Values estimated by a neural network (not simulated directly).

| compound | symmetry | functional | hole mass [m_e] |
|---|---|---|---|
| BiInTeO2 | P21/m | ML-r²SCAN+rVV10 | 0.70 |
| Fr₂NaTlBr₄ | P2/m, No. 10 | ML-r²SCAN+rVV10 | 1.70 |
| C7H8OS2 | Pca21 | ML-r²SCAN+rVV10 | 5.9 |
| K₂PuBr₆ | I4/mmm, No. 139 | ML-r²SCAN+rVV10 | 2.25 |
| LaYZr2V2O12 | P3 | ML-r2SCAN | 4.0 |
| K₄VP₂S₉ | P1, No. 1 | ML-r²SCAN+rVV10 | 8.4 |
| FrMgSbCl₆ | P312, No. 149 | ML-r²SCAN+rVV10 | 13.7 |
| Ag₂AuPS₄ | Fmm2, No. 42 | ML-r2SCAN | 0.92 |
| CrSbO₃ | Pnma, No. 62 | ML-r²SCAN+U+rVV10 | 1.48 |
| Na8HfSb4 | Fd-3m | ML-r²SCAN+rVV10 | 1.42 |
| Mg₁₂CdSnAs₃N₇ | P6₃, No. 173 | ML-r²SCAN+rVV10 | 1.24 |
| Sr₂Gd₄Au₂Hg₂O₁₃ | C2/c, No. 15 | ML-r²SCAN+U | 2.68 |
| B24H30N8O6S2 | P-1 | ML-r²SCAN+rVV10 | 11.8 |
| In₂FeBiO₆ | R32, No. 155 | ML-r2SCAN | 2.90 |
| SrNb2O6 | Pbcn | ML-r2SCAN | 4.1 |
| KBiP₄O₁₂ | P2₁/c, No. 14 | ML-r2SCAN | 8.8 |